crystal, space group, case, theory, E_sol relative to the pure solute element [eV]
titanium, "Im-3m, cubic", dilute Ru impurity, ML-r²SCAN, -1.13